Machine-learning estimates, not calculations

estimated r²SCAN+rVV10 gives Fm-3m Pt(111) on Fm-3m Xe(100) (remark: this method failed a lab check: work of separation) a work of separation of 0.3 J/m².

estimated r²SCAN+rVV10 predicts that the Pb (111)/V-terminated VB2 (0001) interface (remark: this method has passed no lab check, and failed one on pairs that react) has a work of separation of 2.81 J/m².

estimated r²SCAN+rVV10 gives cubic ScPd3 (100)/tetragonal RbN3 (001) (remark: this method failed a lab check: work of separation) a work of separation of 0.9 J/m².

estimated r²SCAN+rVV10 gives Fm-3m Pt(111) on Pm-3m Ca3PN(100) (remark: this method failed a lab check: work of separation) a work of separation of 2.39 J/m².

estimated r²SCAN+rVV10 predicts that cubic LaRh2 (111)/cubic TiIr3 (111) has a work of separation of 3.76 J/m².

estimated r²SCAN+rVV10 gives hexagonal TaSi2 (0001)/hexagonal MoTe2 (0001) (remark: this method failed a lab check: work of separation) a work of separation of 0.82 J/m².

estimated r²SCAN+rVV10 gives trigonal SiO2 (10-10)/rhombohedral CaCO3 (10-14) a work of separation of 2.04 J/m².

estimated r²SCAN+rVV10 predicts that orthorhombic Cu2GeTe3 (010)/tetragonal Cu2HgSiTe4 (001) (remark: this method failed a lab check: work of separation) has a work of separation of 0.38 J/m².

estimated r²SCAN+rVV10 gives cubic Rh (111)/hexagonal SrPd5 (11-21) a work of separation of 3.38 J/m².

estimated r²SCAN+rVV10 gives Pm-3m LuPd(100) on Fm-3m ThGe(100) a work of separation of 2.23 J/m².

estimated r²SCAN+rVV10 gives cubic HoTl (110)/orthorhombic Ni2Ge (001) a work of separation of 3.54 J/m².

estimated r²SCAN+rVV10 predicts that hexagonal Sr (10-10)/cubic FeCo (110) has a work of separation of 2.28 J/m².